# Surrogate-model predictions for real and hypothetical materials

Calculations on Li₂CdFeO₄ (P2/c) with ML-r2SCAN+U yield a rigidity modulus of 58 GPa. With ML-r²SCAN, we obtain for C₁₃H₁₁BrN₂O (P1̄) a r2SCAN electronic dielectric constant of 3.1. Calculations on the (011̄) face of Hf₆TeO₁₄ (P1̄) with ML-r²SCAN yield an IP of 6.4 eV. With ML-r2SCAN+rVV10 with HSE06 band edges, we obtain for Ni on the Te site in ordered Nd₂Te₀.₅Se₂.₅ (P2₁/m) (Δμ at the growth limit of lowest defect ΔHf) (remark: further charges may be stable) a ΔHf (EF = E_VBM + Eg/2) of 1.9 eV. With ML-r2SCAN+rVV10, we obtain for Rb and Sc on each other's sites in Rb3Sc3TiS8 (R-3m) (charge: 0) an antisite pair formation energy (nearby sites) of 2.9 eV. With ML-r²SCAN, we obtain for SrAl2Ge (P4/mmm) an unscreened plasma frequency of 6.2 eV. Calculations on P42/mnm TiO2(110) on P212121 BaSiO3(001) with ML-r2SCAN+rVV10 with HSE06 band edges yield a valence band discontinuity ΔEv (positive if higher in TiO₂) of 0.6 eV. Calculations on orthorhombic YSi(010) covered by tetragonal YSi₂(001) with ML-r2SCAN+rVV10 (remark: this method failed a lab check) yield a work of separation per unit area of 2.1 J m-2. With ML-r2SCAN with HSE06 band edges, we obtain for the 6H-SiC(0001̄)–TiB interface (remark: this method failed a lab check) a φBn of 0.7 eV. Calculations on the (210) face of Na₃OCl (Pm3̄m) (from the bulk band edges) with ML-HSE yield an IP of 5.0 eV. Calculations on a cubic NbIr₃(100) contact on cubic InAs(110), fit 2 with ML-r2SCAN+rVV10 with HSE06 band edges (remark: this method failed a lab check) yield a φBn of -0.4 eV. Calculations on Ba₃CaMg₂Sn₃ (P4/nmm) with ML-r²SCAN yield a rigidity modulus of 22 GPa. Calculations on ZnGa2SnN4 (Pc) with ML-HSE yield a predicted bandgap energy of 2.1 eV. Calculations on the H interstitial in AgCd₂InSe₄ (I4̄2m) with ML-r2SCAN+rVV10 with HSE06 band edges (remark: further charges may be stable) yield a transition level ε(0/+1) measured from the VBM of 1.2 eV. With ML-r²SCAN, we obtain for the c-BN(001)–FeB₄ interface a specific interfacial energy of 4.1 J m-2. Calculations on La₂CuScO₆ (P2₁/c) with ML-r2SCAN+U and HSE06 yield a high-frequency dielectric constant of 5.4. With an ML model of the study of a defect (r2SCAN+rVV10, against HSE06's band edges), we obtain for the Na interstitial in Sn₂Te₅ (C2/m) (remark: further charges may be stable) a defect formation energy (DFE) with EF at the center of the band gap, under defect-favoring growth conditions of 0.7 eV. With ML-r²SCAN, we obtain for a crystalline TaC gate electrode on a-HfSiO₄ (remark: a learned potential made the glass; this method failed a lab check) a Φm,eff of 4.2 eV. With ML-r²SCAN, we obtain for CaCr₂S₄ (Imma) an average electron effective mass of 0.8 m0. With ML-r2SCAN+rVV10, we obtain for RhI₂Cl (C2/m) an average electron effective mass of 1.3 m0. Calculations on the (101̄4) face of LaMg₃As₃ (R3̄) with ML-r²SCAN yield a γ_surf of 0.6 J m-2. Calculations on GaAsS4 (I-4) with ML-G0W0 with spin-orbit coupling yield a predicted bandgap energy of 3.3 eV. Calculations on amorphous Al0.6B0.4O1.29N0.14 on GaN with ML-r2SCAN with hybrid band edges (remark: a learned potential made the glass; this method failed a lab check) yield an electron injection barrier of 3.4 eV. Calculations on CsZn4As3 (P4/mmm) with ML-r2SCAN+rVV10 yield an isotopically pure average lattice thermal conductivity at room temperature (r2SCAN, BTE) of 1.7 W/m·K.